Read every value below as a machine-learned estimate of what the stated method would give, not as a calculation or measurement. Some random noise has been added.

The entry for a Sb–F defect pair (Sb_O–Fᵢ) in wurtzite BeO (#186) records the surrogate DFT-HSE06 binding energy (positive if they attract) (between neutral defects) as 3.5 eV.
The table lists the surrogate DFT-HSE06 stepwise interstitial binding energy for the Cu interstitial attached to the vacancy-dopant cluster MgV in diamond cubic Si (remark: all defects neutral) as 2.6 eV.
Using surrogate DFT-HSE06, we find that the binding energy (positive if they attract) (between neutral defects) for the Ca<sub>Ge</sub>–Nb<sub>i</sub> center in zinc blende Si<sub>0.5</sub>Ge<sub>0.5</sub> (alloy with ordered site occupancy) is 2.3 eV.
We report the surrogate DFT-HSE06 overall cluster binding energy (all species neutral, positive when more stable than the fully separated parts) for a single SeSb3V defect in diamond-cubic germanium (Fd-3m) as 6.1 eV.
For Ge on the Si sublattice at the junction of K (bcc) and Si(001) (remark: an idealized interface), we find the surrogate DFT-r2SCAN interface segregation energy (referenced to the dopant inside the semiconductor, negative if the best interface site attracts it) to be -0.66 eV.
Within the surrogate DFT-HSE06 approximation, the incremental binding energy (separate cluster and interstitial minus the combined complex, all neutral) for a vacant site bordered by three Ga in substitutional positions in diamond-cubic Ge with one Li atom in an interstitial position attached takes the value about 0.9 eV.
Estimated binding energy (positive if they attract) (between neutral defects) for a nearest-neighbor Au_{i}–Ru_{i} pair in cubic boron arsenide (F-43m, No. 216) (surrogate DFT-HSE06): 1.4 eV.
The energy of segregation (dopant at the optimal interface site minus dopant in the semiconductor) that surrogate DFT-r2SCAN assigns to the Zn_Si substitutional defect at an interface site in the amorphous La₀.₆Sc₀.₄O₁.₅/SiGe(001) stack (remark: an idealized interface; a learned potential made the glass) is -0.7 eV.
The surrogate DFT-HSE06 number for the binding energy of the complex (neutral defects, positive = bound) of the Sr_Y–C_O pair in C-type yttria is 1.29 eV.
For the Cu(111)-on-In₂O₃(0001) (corundum type) interface carrying 1/2 ML of C (remark: not checked against measurements), the surrogate DFT-r2SCAN relaxed work of separation (cost per unit area of detaching the film, with the impurity on the more favourable face) is 1.1 J/m2.
The segregation energy (minimum dopant energy over interface sites minus its energy within the semiconductor) for ErZn₁₂ on SiGe(110) with an interstitial Ru atom at the interface (remark: an idealized interface), according to surrogate DFT-r2SCAN, is about -2.37 eV.
